Predictions of a model fitted to DFT for materials that may not exist (not first-principles results).

Calculations on Cu4VS4 (I-42m, tetragonal) with ML-r2SCAN yield a wavenumber ν̃ of the most intense IR line of 430 cm^-1. Calculations on Hf3TiZn15Ge4W3 (I4/mmm, tetragonal) with ML-r2SCAN yield an interband ε2 averaged over 800–2500 nm of 33.9.